At the ML-r2SCAN meta-GGA level, hexagonal Ir6LaP4 [P-6m2] shows a luminous transmittance of a 10 nm thick film of 23.0 %.
According to ML-r2SCAN meta-GGA, hexagonal O2PtPuSn2 [P-6m2] has a luminous transmittance of a 10 nm thick film of 41.9 %.
At the ML-r2SCAN meta-GGA level, orthorhombic IrRh5Ta6 [Immm] shows a luminous transmittance of a 10 nm thick film of 15.6 %.
According to ML-r2SCAN meta-GGA, monoclinic Cu4Sn4Tm3 [C2/m] has a luminous transmittance of a 10 nm thick film of 23.1 %.
At the ML-r2SCAN meta-GGA level, hexagonal In3Ni2Y3 [P-62m] shows a luminous transmittance of a 10 nm thick film of 29.4 %.
According to ML-r2SCAN meta-GGA, orthorhombic Ag2AlCu16Pt5 [Pbam] has a luminous transmittance of a 10 nm thick film of 27.1 %.
At the ML-r2SCAN meta-GGA level, orthorhombic Co3Dy2Ge5 [Ibam] shows a luminous transmittance of a 10 nm thick film of 28.5 %.
According to ML-r2SCAN meta-GGA, tetragonal Ag4Al4Au [I4/mmm] has a luminous transmittance of a 10 nm thick film of 16.0 %.
At the ML-r2SCAN meta-GGA level, orthorhombic Al5CuSr [Pca2_1] shows a luminous transmittance of a 10 nm thick film of 12.2 %.
At the ML-r2SCAN meta-GGA level, tetragonal BaGaMg2Zn [I4mm] shows a luminous transmittance of a 10 nm thick film of 28.0 %.
According to ML-r2SCAN meta-GGA, tetragonal CoDy4Mg4Rh3 [P-42m] has a luminous transmittance of a 10 nm thick film of 24.5 %.
At the ML-r2SCAN meta-GGA level, monoclinic Ni6RhTi2 [C2/m] shows a luminous transmittance of a 10 nm thick film of 13.1 %.